Estimates, from a fitted model

compound | ML-estimated heat conductivity [W m⁻¹ K⁻¹]
Sc$_2$Pb$_4$O$_7$ 2.05
Li$_4$PbCl$_6$ 0.73
CsErTe$_2$ (No. 15) 1.18
KNaI$_2$ 1.21
AgAsO$_2$ 1.17
In$_3$Al$_5$O$_{12}$ (No. 230) 8.1
BeAl$_{1.98}$Cr$_{0.02}$O$_4$ 28.6
Fe$_2$CoF$_9$ 3.60
PrInNi$_4$ 15.5
P0.65Sn0.35 14.6
BrSe$_8$Si$_2$Tb$_3$ 0.77
Se2Cl2O5 (P-421c) 2.03
Ca$_{2.86}$Sr$_{0.02}$Fe$_{0.09}$Mn$_{0.03}$Al$_2$Si$_3$O$_{12}$ 6.7
Ba0.999Ce0.001F2.001 6.7
Rb$_6$FeSe$_4$Cl (No. 186) 0.96
Cs$_2$Te$_2$Mo$_3$Pb$_3$O$_{17}$ 0.82
ZnGaBO$_4$ 5.9
NbSbCu (No. 216) 10.5
Al$_2$NiSe$_4$ 3.99
Ca0.5Sr0.5F2 4.36
Zn2Ge2BP5 15.1
NbFeP 11.5
CoSnFe 13.6
Sc$_6$FeSe$_5$ 2.47